Properties predicted by machine learning (not calculations):

Compound  Space group  Method  Result
Mg2Be3Se3S2  #152  ML-HSEsol  ε∞ 5.3
Sr7Ce(BO3)6  R-3  ML-r2SCAN meta-GGA  clamped-ion permittivity ε∞ computed with the r2SCAN functional 3.1
Ca3Fe3SbGe2O14  P1  ML-HSE06 hybrid DFT  ε∞ 3.5
Ca2BiScO6  #14  ML-r2SCAN meta-GGA  ε∞ 4.5
Al9O12(AsO4)  #4  ML-r2SCAN meta-GGA  ε∞ 2.9
TlSmMo2O8  P4/nnc  ML-PBEsol+U  ε∞ 4.1
Ba3Ac3TiS2Br3O14  #107  ML-r2SCAN meta-GGA  clamped-ion permittivity ε∞ computed with the r2SCAN functional 3.5
Hf2Zr3PbO12  Pmma  ML-HSE06 hybrid DFT  ε∞ 4.7
InGa(BO3)2  #148  ML-HSE06 hybrid DFT  ε∞ 3.3
Rb2BeRaH6  #166  ML-r2SCAN meta-GGA  clamped-ion permittivity ε∞ computed with the r2SCAN functional 3.1
Li2CuPSe4  #82  ML-HSE06 hybrid DFT  ε∞ 5.7
Ra4GaTaO8  #65  ML-HSE06 hybrid DFT  ε∞ 4.1